Machine-learning estimates for possibly hypothetical materials (not simulated directly)

When the (111) surface of CoBe2 (Fd-3m) is calculated with ML-RPBE, the adsorption energy of S by RPBE is -2.1 eV.

When SbN (Pa-3) is calculated with ML-r2SCAN+rVV10, quasi-harmonic to first order, the mean linear thermal expansion at 300 K by r2SCAN is 15 10⁻⁶/K.

We ran ML-HSE06 + spin-orbit coupling on AlP0.6875Sb0.3125/In0.125Ga0.875P on In0.5625Ga0.4375P(001) (remark: this method failed a lab check) and found that its hole barrier from the first layer into the second is 0.1 eV.

When Fm-3m K2Se(111) on a F-43m InP(111)A substrate, fit 3 is calculated with ML-r2SCAN+rVV10 with HSE06 band edges, the valence offset (film less substrate) is -1.2 eV.